Estimates for ideal, clean interfaces

With ML-predicted r2SCAN+rVV10, we obtain for fluorite-type NiSi2 (110)/rhombohedral TiNb3O6 (10-11) (remark: this method failed a lab check: work of separation) a work of separation of 1.2 J/m².
Calculations on cubic Cu3Au (110)/tetragonal TiAl3 (001) with ML-predicted r2SCAN+rVV10 yield a work of separation of 3.6 J/m².
Calculations on tetragonal Ta2Ni (110)/rock-salt ThSe (100) with ML-predicted r2SCAN+rVV10 yield a work of separation of 3 J/m².
With ML-predicted r2SCAN+rVV10, we obtain for La(111) on CoSi2(111) (fluorite structure) (remark: this method has passed no lab check, and failed one on pairs that react) a work of separation of 3.5 J/m².